Wherever a method is named below, the value is a machine-learned estimate of what it would give, not a calculation or measurement. Some random noise has been added.

Within ML-predicted HSE, the E_bind for neutral defects (positive = bound) for a nearest-neighbor Fe_i–Pt_i pair in zinc-blende carborundum comes to 2.9 eV.
With the ML-predicted HSE functional, the E_bind for neutral defects (energy cost of separating the pair) for a defect pair of a hydrogen-for-oxygen substitution and a beryllium-for-tin substitution in α-tin monoxide works out to about 1.0 eV.
For the binding energy of the complex (energy cost of separating the pair) for neutral defects for a defect pair of substitutional Cd on the Hf site and substitutional Be on the Hf site in ferroelectric orthorhombic hafnium oxide, the ML-predicted HSE value is -0.63 eV.
System: Cl_O-Ni_i in rutile TiO2; functional: ML-predicted HSE; binding energy (positive if they attract) (between neutral defects): -0.1 eV.
For reference, the ML-predicted HSE association energy for neutral pair from neutral constituents (positive = bound) for a defect pair of Te-site Si and Te-site N (Si_Te–N_Te) in CdTe is 0.0 eV.
The predicted pairing energy (> 0 is attractive) for neutral defects for interstitial Au next to interstitial C in rutile GeO2 (P42/mnm), using ML-predicted HSE, is about 1.3 eV.
In the ML-predicted HSE description of As on O's site next to interstitial Au in anatase TiO2 (I41/amd), the binding energy Eb (isolated defects minus complex) for neutral pair from neutral constituents is about 1.1 eV.
Question: For a phosphorus substitutional on oxygen next to an interstitial fluorine atom in rhombohedral LaAlO3 (No. 167), what is the E_bind (neutral pair from neutral constituents, positive = bound) in ML-predicted HSE? Answer: about 2.2 eV.
Density functional theory with ML-predicted HSE puts the pair binding energy (isolated defects minus complex) for neutral pair from neutral constituents for As on C's site next to F on C's site in 3C-SiC (F-43m) at 1.6 eV.
